Estimates for ideal, clean interfaces

crystal  method  interfacial work of separation [J m⁻²]
A15 W (100) deposited on FePt (100)  ML-estimated r2SCAN+rVV10  5.56
RuTe2 (100) deposited on CdZnTe2 (001) [zincblende (100)]  ML-estimated r2SCAN+rVV10  0.72